Estimates from a network trained on simulations for real and hypothetical materials

amorphous Si77P12La7Zn4 oxide / ML-r2SCAN+rVV10 (remark: a learned potential made the glass) / Young's modulus: 61 GPa
Ca₉La₄Sc₃NbO₂₂ (space group C2/m) / ML-hybrid DFT (HSE06) / electronic permittivity: 3.75
Fm3̄m SrO(100)/I4₁/amd ThSiO₄(110) heterointerface / ML-r2SCAN+rVV10 with HSE06 band edges / valence offset (film less substrate): 1.78 eV
amorphous Si₀.₅₉Al₀.₃₆B₀.₀₅O₁.₇₉ / ML-DFT (r2SCAN) (remark: a learned potential made the glass) / static dielectric constant: 4.87
yttrium sodium iron oxide (YNa₃Fe₄O₁₂) (space group Im3̄) / ML-r2SCAN+U (remark: without LO-TO splitting) / highest zone-center phonon: 607 cm-1
amorphous Si₀.₃₄Hf₀.₂₉Ta₀.₂₁Nb₀.₁₆O₂.₁₉ / ML-r2SCAN+rVV10 (remark: a learned potential made the glass) / Young's modulus: 81 GPa
amorphous SiO₂/HfO₂ interface modified by an oxide layer of 75 at.% U and 25 at.% Sc on a cation basis / ML-DFT (r2SCAN) (remark: a learned potential made the glass; this method failed a lab check; the HfO2 is largely crystalline) / threshold shift: -0.176 V
Y₈VSe₃S₆ (space group C2/m), interchange of one Se atom and one S atom, charge: 0 / ML-r2SCAN+rVV10 / energy to exchange two nearby atoms: 0.08 eV
Pm3̄m PrHg(100)/P2₁/m V₂O₅(001) interface / ML-r2SCAN+rVV10 (remark: this method failed a lab check) / work of separation: 5.08 J/m²
amorphous Zr₀.₆La₀.₂₉Si₀.₁₁O₁.₈₆ / ML-r2SCAN+rVV10 (remark: a learned potential made the glass) / Young's modulus: 109 GPa
β-Al1.5Ga0.5O3/β-In0.25Ga1.75O3 on β-Ga2O3(010) / an ML model of a dielectric-dependent hybrid + SOC (remark: this method failed a lab check) / electron barrier from the first layer into the second: -1.69 eV
YIr/GaN(101̄0) interface / ML-DFT (r2SCAN) / interface energy: 0.23 J/m²
crystalline W₃Ti gate on amorphous HfSiO₄, with 7 O/nm² at the interface / ML-DFT (r2SCAN) (remark: a learned potential made the glass; this method failed a lab check) / effective work function: 4.62 eV
silver magnesium gallium selenide (AgMgGaSe₃) (space group Cm), substitutional W impurity at the Mg site / ML-r2SCAN+rVV10 with HSE06 band edges (remark: further charges may be stable) / transition level above valence band (+1/0): 0.79 eV
amorphous Al93Y7 oxynitride with 38% N / ML-DFT (r2SCAN) (remark: a learned potential made the glass) / predicted gap with tail states: 2.98 eV
Sr₃B₂N₄(111) slab (space group Pm3̄m) / ML-DFT (r2SCAN) / ionization potential: 3.07 eV
Ag₂MgSbSe₄ (space group I4̄) / ML-r2SCAN+rVV10 / bulk modulus: 46.8 GPa
CaTiTeO₆ (space group P312), substitutional Nb impurity at the Ti site / ML-hybrid DFT (HSE06) (remark: further charges may be stable) / transition level above valence band (0/-1): 3.99 eV
amorphous As₀.₀₉Sb₀.₁₁Se₀.₆₁S₀.₁₉ / ML-r2SCAN+D3 (remark: a learned potential made the glass) / predicted gap without tail states: 1.45 eV
interface between Ru(0001) and C(0001) (graphite type) / ML-r2SCAN+rVV10 (remark: this method failed a lab check) / work of separation: 0.87 J/m²
F4̄3m ZnTe(110)/I4̄2d AgInTe₂(110) heterointerface / ML-r2SCAN+rVV10 with HSE06 band edges / valence offset (film less substrate): -0.13 eV
Ga₀.₉₂Co₀.₀₈ glass (2.192 g/cc) / ML-r2SCAN+rVV10 (remark: a learned potential made the glass) / formation energy: 0.12 eV/atom
amorphous silicon yttrium aluminum oxynitride (Y/(Si+Y+Al) = 0.24, Al/(Si+Y+Al) = 0.23, N/(N+O) = 0.24) / ML-DFT (r2SCAN) (remark: a learned potential made the glass) / formation energy: -2.68 eV/atom
amorphous Ge₀.₃₃Si₀.₀₉Sb₀.₀₅Se₀.₅₃ / an ML model of a learned potential / density: 4.36 g/cm³
calcium gallium oxide (Ca₂Ga₂O₅) (space group Pbca) / ML-DFT (r2SCAN) / bulk modulus: 107 GPa
Na2Te2O5 (space group Pnnm) / ML-hybrid DFT (HSE06) / predicted band gap: 4.10 eV
Pd(001) on Y2SiO5(001) (X2 oxyorthosilicate structure) / ML-r2SCAN+rVV10 with HSE06 band edges / electron barrier: 3.92 eV
C₃₀H₄₀N₂W₂Te₄ (space group P1̄) / ML-r2SCAN+rVV10 / hole mass: 7.9 m_e
KTl(SeH)₂ (space group I4/m) / ML-r2SCAN+rVV10 / hole mass: 0.76 m_e
ordered In₀.₅Ga₁.₅Te₃ (space group R3̄m) / ML-hybrid DFT (HSE06) / predicted band gap: 0.24 eV
interface between Ni(111) and BN(0001) (layered boron nitride type) / ML-r2SCAN+rVV10 (remark: this method failed a lab check) / work of separation: 0.51 J/m²
Co₂PtAl₃ intermetallic (space group P4/mmm), (111) surface plane / ML-DFT (r2SCAN) / surface energy: 2.14 J/m2